Surrogate-model predictions:

CrPd9Sn2 in P4/mmm | ML-r²SCAN | bulk modulus: 166 GPa
AgHf2Se4 in P2/c | ML-r2SCAN+rVV10 | bulk modulus: 58 GPa
Au2La5Pd in R3 | ML-r²SCAN | bulk modulus: 46.9 GPa
CrGa12Y4 in P4/mmm | ML-r²SCAN | bulk modulus: 76 GPa